Compound & Theory & Remark & EWF [eV] \\
\hline
HfO2–CaAg interface & ML-r²SCAN & a learned potential made the glass; this method failed a lab check & 3.28 \\
HfO2–ZrSi3 interface & ML-r²SCAN & a learned potential made the glass; this method failed a lab check & 3.79 \\
SiO2–Pb3Zn interface & ML-r²SCAN & a learned potential made the glass; this method failed a lab check & 3.93 \\
Al2O3–crystalline Mo3Ti interface & ML-r²SCAN & a learned potential made the glass; this method failed a lab check & 4.15 \\